Machine-learning estimates, not calculations

Task: estimate the estimated HSE06 result for a vacancy on the W site beside Sn on the W site in 2H-WSe2 in P63/mmc (remark: shallow levels aren't counted).
Answer: transition level below conduction band (0/-1) 1.17 eV

Task: estimate the ML-estimated HSE06 result for Hf on Al's site next to Sb on Al's site in cubic AlAs (remark: shallow levels aren't counted).
Answer: depth of the +3/+2 level below the CBM 1.41 eV

Q: What does estimated HSE06 give for one Cr atom in an interstitial position adjacent to Sn on the Si sublattice in α-quartz SiO2 (remark: shallow levels aren't counted)?
A: The CBM-referenced depth of ε(-1/-2) is 0.3 eV.

Task: estimate the surrogate HSE06 result for the 1NN complex of interstitial Cu with N at a site normally held by C in C in Fd-3m (remark: shallow levels aren't counted).
Answer: charge transition level (+1/0) below the conduction band minimum 3.5 eV

Q: What does surrogate HSE06 give for a Be atom at an interstitial site beside substitutional I on the O sublattice in monoclinic HfO2 in P21/c (remark: shallow levels aren't counted)?
A: The charge transition level (+3/+1) below the conduction band minimum is 1.7 eV.

Task: estimate the estimated HSE06 result for the C-on-Si substitution and Sn on the Si sublattice side by side in beta-Si3N4 (remark: shallow levels aren't counted).
Answer: charge transition level (+1/0) below the conduction band minimum 5.18 eV

Q: What does ML-estimated HSE give for a complex of cadmium incorporated on the copper sublattice and a vanadium interstitial in cuprite Cu2O (remark: shallow levels aren't counted)?
A: The (3+/2+) thermodynamic transition level below the conduction band edge is 1.78 eV.

Task: estimate the ML-estimated HSE06 result for the nearest-neighbour configuration of an interstitial K atom and a single Ti atom replacing Hf in hafnon (HfSiO4) (remark: shallow levels aren't counted).
Answer: transition level below conduction band (0/-1) 1.63 eV